Machine-learning estimates, not calculations

crystal & theory & W$_{sep}$ [J/m^2] \\
\hline
Ag (111)/TiO (001) junction & ML-r2SCAN+rVV10 & 1.8 \\
LaSF (101)/Ba$_3$In$_2$O$_6$ (001) junction & ML-r2SCAN+rVV10 & 0.9 \\